Estimates from a network trained on simulations for possibly hypothetical materials

We ran ML-DFT-HSE06 on AlInNi2Se2Te2 in P-1, #2 and found that its electronic polarizability αe is 33.8 Å³ per formula unit.